Approximate values from a learned model (not simulated directly)

a-Ti34La34B15Si17 was studied in ML-DFT (r2SCAN) (remark: a learned potential made the glass), where its mean coordination number equals 10.8.

Ba3CaS4 (barium calcium sulfide) in Pmmm, orthorhombic was studied in ML-DD-r²SCANH with spin-orbit coupling, where its minimum direct energy gap less the fundamental gap with the dielectric-dependent hybrid DD-r²SCANH equals 0.013 eV.